Surrogate-model predictions

| Formula | Theory | Remark | Work of separation W<sub>sep</sub> [J/m2] |
|---|---|---|---|
| Im-3m Cs(110) on P63mc BeO(11-20) | ML-predicted r²SCAN+rVV10 | this method failed a lab check: work of separation | 0.4 |
| cubic Au(100)/tetragonal MnPt(001) interface | ML-predicted r²SCAN+rVV10 | - | 4 |
| cubic NaCl(110)/cubic GaN(110) interface | ML-predicted r²SCAN+rVV10 | - | 0.7 |
| orthorhombic Cu<sub>2</sub>GeTe<sub>3</sub>(010)/monoclinic Nb<sub>2</sub>Se(100) interface | ML-predicted r²SCAN+rVV10 | - | 1.2 |
| Ir(001) bonded to zircon-type ScPO<sub>4</sub>(100) | ML-predicted r²SCAN+rVV10 | this method failed a lab check: a work of adhesion's change between two substrates | 0.9 |
| hexagonal NiSb(0001)/TiSi<sub>2</sub>(021) [Cmcm] interface | ML-predicted r²SCAN+rVV10 | - | 3.5 |
| cubic Si(100)/tetragonal CaHI(001) interface | ML-predicted r²SCAN+rVV10 | - | 0.3 |
| rhombohedral Pt<sub>3</sub>Te<sub>4</sub>(0001)/cubic BeTe(100) interface | ML-predicted r²SCAN+rVV10 | this method failed a lab check: work of separation | 0.4 |